Crystal & Space group & System & Theory & Remark & Result \\
\hline
Cu$_{2}$La$_{6}$Mg & Immm & - & ML-r2SCAN & - & formation energy -0.08 eV/atom \\
amorphous Ti47Mg35Se18 oxide & - & - & ML-r2SCAN & a learned potential made the glass & predicted gap with tail states 2.91 eV \\
CsCaSbTe3 & Cmc21 & - & ML-HSE06 & - & predicted band gap 1.14 eV \\
O$_{10}$SrTa$_{2}$Ti$_{2}$ & Cmm2 & - & ML-PBE0 & without LO-TO splitting & highest zone-center phonon frequency 918 cm-1 \\
Ba$_{3}$Nb$_{2}$O$_{9}$Zn & P$\bar{3}$m1 & interstitial H atom & ML-HSE06 & further charges may be stable & transition level above valence band (0/-1) 4.15 eV \\
InGaSb$_{2}$–a-MgO interface & - & - & ML-r2SCAN with hybrid band edges & a learned potential made the glass; this method failed a lab check & electron barrier 2.50 eV \\
amorphous SiO$_{2}$/HfO$_{2}$ stack with an oxide layer whose cations are 75% dysprosium and 25% silver & - & - & ML-r2SCAN & a learned potential made the glass; this method failed a lab check; the HfO2 is largely crystalline & threshold shift -0.685 V \\
Lu4GeCSe2 & R-3m & - & ML-r2SCAN & - & plasma frequency 1.97 eV \\